These notes report only estimates from a machine-learned model of what the named methods would give, not calculations or measurements. Some random noise has been added.

If ML-estimated HSE06 is used for WS2 (P63/mmc) with Be occupying one W site sitting right next to a single vanadium interstitial, the resulting neutral-pair binding energy is 4.4 eV.
Result for an interstitial Li atom in the first coordination shell of the Cl_i defect in Y2O3, ML-estimated HSE06 level, neutral complex binding energy: about 4.0 eV.
Result for a single P atom replacing O with the F_O substitutional defect as its nearest neighbour in HfSiO4 (remark: all defects neutral), ML-estimated HSE06 level, binding energy: 4.16 eV.
The entry for In2O3 with the Ta_i defect sitting right next to an extra Pd atom between lattice sites records the ML-estimated HSE06 complex binding energy (sum of the two neutral formation energies minus that of the neutral pair) as about 1.98 eV.
For the Si_O substitutional defect and H substituting for O in adjacent positions in the SrTiO3 lattice, the pair binding energy (energy of the isolated neutral defects minus that of the neutral pair) expected from ML-estimated HSE06 is -0.5 eV.
The ML-estimated HSE06 number for the complex binding energy (sum of the two neutral formation energies minus that of the neutral pair) of the defect formed when a vacancy on the F sublattice captures an extra S atom between lattice sites in CaF2 (Fm-3m) is 6.3 eV.
Based on ML-estimated HSE06, the binding energy (energy released when two neutral defects form a neutral pair) for Cd substituting for Hf adjacent to C on the O sublattice in HfO2 (P21/c) is estimated at 2.30 eV.
